compound & space group & functional & remark & result \\
\hline
ZnSb(010) deposited on MoSe$_2$(0001) & - & ML-r2SCAN+rVV10 & this method failed a lab check & work of separation (WoS) 0.25 J/m² \\
Co$_6$GaB$_2$ & Immm, No. 71 & ML-r2SCAN meta-GGA & - & shear modulus 94 GPa \\
CeIrSi (101) & Pnma, No. 62 & ML-r2SCAN meta-GGA & - & γ$_{surf}$ 1.08 J/m² \\
Sr$_2$Mn$_{12}$P$_7$ & P$\bar{6}$, No. 174 & ML-r2SCAN meta-GGA & - & compression modulus 72 GPa \\
CaAg$_3$In$_2$ (10$\bar{1}$0) & P6$_3$/mmc, No. 194 & ML-RPBE & - & ΔE_N (RPBE) 0.68 eV \\
NaSc5S8 & F-43m & ML-r2SCAN meta-GGA & - & conduction-band effective mass 0.98 mₑ \\
Y$_2$GeO$_5$(10$\bar{1}$) contacted by Ta$_2$Ni(211) & - & ML-r2SCAN+rVV10 with HSE06 band edges & this method failed a lab check & Schottky barrier Φ$_n$ 1.33 eV \\
SrZnHgO3 & Pc & ML-r2SCAN+rVV10 & - & heat of formation -1.72 eV/atom \\
Hf3SC2 & P63/mmc & ML-r2SCAN meta-GGA & - & shear modulus 150 GPa \\
MgZn$_2$S$_3$ & I$\bar{4}$m2, No. 119 & ML-HSE06 hybrid DFT & - & estimated VBM–CBM gap 3.66 eV \\
Be(0001)/paratellurite-structured TeO$_2$(100) stack & - & ML-r2SCAN+rVV10 & this method failed a lab check & interfacial cleavage energy 1.96 J/m² \\
K2GdP2S7 & C2 & ML-r2SCAN and r2SCAN+rVV10 & - & static relative permittivity 8.2 \\